Calculated results with some random noise added

| Formula | Case | Method | Remark | Association energy for C_O^2+ + N_O^- → (C_O-N_O)^+ (energy released on pairing) [eV] |
|---|---|---|---|---|
| monoclinic zirconium(IV) oxide | C–N complex (C_O–N_O) | approximate HSE06 | a level of C_O–N_O may be missing | 2.49 |